Properties predicted by machine learning for materials that may not exist (not calculations).

ML-r2SCAN meta-GGA run on intermetallic ThZn3Ga9 [#166] finished: K0 = 75 GPa
an ML model of the study of adsorption in HSE06+D4 (starting from r²SCAN's structures) run on intermetallic NiIr2Zn9 (10-11) surface [#194] finished: energy of adsorption of CH3 from the D4-corrected HSE06 hybrid functional = 0.6 eV